Surrogate-model predictions

| Formula | Functional | Remark | Work of separation [J/m²] |
|---|---|---|---|
| Mg(0001) on HfN(110) (rock salt structure) | surrogate r²SCAN+rVV10 | this method has passed no lab check, and failed one on pairs that react | 2.2 |
| DyH2(111) on top of TiIr3(111) | surrogate r²SCAN+rVV10 | - | 3.1 |